Neural-network predictions for known or invented materials.

crystal & functional & remark & elastic modulus (E) [GPa] \\
\hline
a-Pt$_{69}$Sc$_{12}$B$_{19}$ (at.%) & ML-DFT (r2SCAN) & a learned potential made the glass; the modulus is about 15% above a fully relaxed glass's & 117 \\